Machine-learning estimates, not calculations

Q: What does estimated r²SCAN+rVV10 give for a film of marcasite-type NiSb2 (101) on face-centered cubic Rh (110)?
A: The work of separation is 3.18 J/m².

Task: estimate the estimated r²SCAN+rVV10 result for a film of tetragonal Mo5Si3 (101) on face-centered cubic Pt (111).
Answer: work of separation 4.92 J/m²

Q: What does estimated r²SCAN+rVV10 give for Li(110) on BaF2(111) (fluorite structure) (remark: this method failed a lab check: a work of adhesion's change between two substrates)?
A: The work of separation is 0.58 J/m².

Q: What does estimated r²SCAN+rVV10 give for a film of cubic ScPt (110) on cubic Li2AgSb (110) (remark: this method failed a lab check: work of separation)?
A: The work of separation is 1.78 J/m².

Q: What does estimated r²SCAN+rVV10 give for a film of full-Heusler Co2FeAl (110) on tetragonal LuPO4 (100) (remark: this method failed a lab check: work of separation)?
A: The work of separation is 0.95 J/m².

Task: estimate the estimated r²SCAN+rVV10 result for a film of orthorhombic ZrSi (010) on cubic SrTiO3 (110) (remark: this method failed a lab check: work of separation).
Answer: work of separation 1.23 J/m²

Q: What does estimated r²SCAN+rVV10 give for a film of rhombohedral InBO3 (10-14) on hexagonal CdSe (11-20)?
A: The work of separation is 0.38 J/m².

Task: estimate the estimated r²SCAN+rVV10 result for I4/mcm V5Si3(110) on Pnma GeS(100) (remark: this method failed a lab check: work of separation).
Answer: work of separation 2.57 J/m²

Q: What does estimated r²SCAN+rVV10 give for a film of face-centered cubic Rh (111) on orthorhombic Rb2ZnCl4 (001) (remark: this method failed a lab check: work of separation)?
A: The work of separation is 0.49 J/m².

Q: What does estimated r²SCAN+rVV10 give for a film of orthorhombic CoGe2 (110) on tetragonal AgAlS2 (101) (remark: this method failed a lab check: work of separation)?
A: The work of separation is 1.51 J/m².

Task: estimate the estimated r²SCAN+rVV10 result for a film of hexagonal WN (10-10) on orthorhombic ZrPtGe (101).
Answer: work of separation 2.03 J/m²

Task: estimate the estimated r²SCAN+rVV10 result for Pm-3m CuAu3(100) on P63/mmc V2GaC(0001).
Answer: work of separation 4.19 J/m²